Compound; Symmetry; Case; Theory; Result
ReSeS; F-43m; -; ML-r2SCAN; estimated SOC-corrected minimum direct gap 0.61 eV
MnO₆TeTi; P4₂nm; at 300 K; ML-r2SCAN+U; phonon frequency at which cumulative κ_lat reaches 50% of the total 79.9 cm^-1